ML-DFT (r2SCAN) predicts that triclinic CrCo₂Ni₃Pd₆ [P-1] has a plasma energy of 4.16 eV.
ML-DFT (r2SCAN) gives monoclinic Zr₂Mn₃Fe [C2] a plasma energy of 1.75 eV.
ML-DFT (r2SCAN) gives KIr4N8 [P3m1] a plasma energy of 2.29 eV.
ML-DFT (r2SCAN) gives hexagonal Hf₆VBi₂ [P-62m] a plasma energy of 1.94 eV.